Surrogate-model predictions for real and hypothetical materials (not first-principles results)

With an ML model of a learned potential, we obtain for a-Se76Ge17Sb7 a mass density (ρ) of 4.21 g/cm³.
Calculations on Zr2Ni3Sn2 (R3m) with ML-PBEsol yield a K0 of 149 GPa.
With ML-r²SCAN+rVV10, we obtain for a film of rhombohedral Ga2O3(0001) on tetragonal BaTiO3(110) (remark: this method failed a lab check) a work of separation of 1.43 J/m².
Calculations on ZnMg3 (Pm-3n) with ML-r2SCAN yield a plasma frequency ωp of 5.54 eV.
With ML-r²SCAN+D3, we obtain for amorphous Ge30Sb15S55 (remark: a learned potential made the glass) a predicted E_gap (excl. tail states) of 1.77 eV.
With ML-r2SCAN, we obtain for RbGe2Te3AsSe (Cm) a K0 of 16.5 GPa.
Calculations on Cmcm ZrSi2(021) on Fm-3m K2Se(110), fit 2 with ML-r²SCAN+rVV10 (remark: this method failed a lab check) yield a work of separation of 0.67 J/m².
Calculations on Ca2Sr4Sb6O21 (Imma) with ML-r²SCAN+rVV10 yield a predicted bandgap of 2.26 eV.
With ML-PBEsol, we obtain for Co2Rh3P (P4_132) a predicted bandgap of 0.00 eV.
With an ML model of a dielectric-dependent hybrid + spin-orbit coupling, we obtain for the β-Al0.5In0.25Ga1.25O3/β-Ga0.5Al1.5O3 heterojunction on β-Ga2O3(010) (remark: this method failed a lab check) a hole barrier from the first layer into the second layer of 0.23 eV.
With ML-r2SCAN, we obtain for Y2S2CN2 (P-3m1) a static relative permittivity of 10.1.
Calculations on MoIr3 on top of AlN(10-10) with ML-r2SCAN yield a specific interface energy γi of 2.90 J/m².